{"formula": "NaCdCl₂F", "sg": "P2₁/m", "xc": "ML-r2SCAN+rVV10 shifted to the HSE06 gap", "direct optical absorption coefficient α at λ = 589 nm [per μm]": 0.0}
{"formula": "YScNi2Sb2", "sg": "Pm", "xc": "ML-r2SCAN shifted to the HSE06 gap", "direct optical absorption coefficient α at λ = 589 nm [per μm]": 41.1}